Properties predicted by machine learning (not calculations).

amorphous Zr–Ti–O (32 at.% Zr, 1.3 at.% Ti and 66.7 at.% O) / ML-r2SCAN meta-GGA (remark: a learned potential made the glass) / low-frequency dielectric constant: 24.4
PbI₂ monolayer/Ru (11-20) interface / ML-r2SCAN+rVV10 with HSE06 band edges (remark: this method failed a lab check) / φ_Bn: 0.65 eV
YTl₅S₄(001) surface (space group C2/m) / ML-r2SCAN meta-GGA / E_vac − E_VBM: 4.34 eV
KTaO3/KTa0.5Sb0.5O3 on LaSc0.25In0.75O3(001) / an ML model of a dielectric-dependent hybrid with spin–orbit coupling (remark: this method failed a lab check) / valence band step from KTa₀.₅Sb₀.₅O₃ to KTaO₃: 0.29 eV